Machine-learning estimates, not calculations

We ran ML-estimated r2SCAN+rVV10 on cubic perovskite KMgH3(100) with a hexagonal Pt2Si3(10-10) overlayer (remark: this method failed a lab check: work of separation) and found that its work of separation is 0.9 J/m².
When high-temperature hexagonal BaAl2O4(0001) with a cubic PbSe(100) overlayer is calculated with ML-estimated r2SCAN+rVV10, the work of separation is 1 J/m².
We ran ML-estimated r2SCAN+rVV10 on orthorhombic PbO(100) with a tetragonal MgF2(101) overlayer and found that its work of separation is 0.3 J/m².
When orthorhombic ZnGeN2(010) with an orthorhombic ScGe(111) overlayer is calculated with ML-estimated r2SCAN+rVV10 (remark: this method failed a lab check: work of separation), the work of separation is 1.9 J/m².
When hexagonal CuScO2(11-22) with a cubic SrHg(110) overlayer is calculated with ML-estimated r2SCAN+rVV10 (remark: this method failed a lab check: work of separation), the work of separation is 1.9 J/m².
We ran ML-estimated r2SCAN+rVV10 on Fm-3m PbS(100) on I-42d MgGeP2(001) and found that its work of separation is 0.8 J/m².
When I-4 ZnIn2Se4(001) on Pnnm FeP2(101) is calculated with ML-estimated r2SCAN+rVV10, the work of separation is 1.2 J/m².
We ran ML-estimated r2SCAN+rVV10 on RuAl(110) on ScN(001) (rock salt structure) (remark: this method failed its lab check) and found that its work of separation is 1.8 J/m².
We ran ML-estimated r2SCAN+rVV10 on hexagonal La(0001) with a B2 YbIn(111) overlayer and found that its work of separation is 2.1 J/m².
We ran ML-estimated r2SCAN+rVV10 on cubic SrTiO3(110) with a hexagonal HfB2(10-11) overlayer (remark: this method failed a lab check: work of separation) and found that its work of separation is 1.8 J/m².
When Im-3m Mo(100) on I4/mcm V5Si3(100) is calculated with ML-estimated r2SCAN+rVV10, the work of separation is 5.1 J/m².
When zircon-type YVO4(110) with a hexagonal InGaO3(10-10) overlayer is calculated with ML-estimated r2SCAN+rVV10, the work of separation is 1 J/m².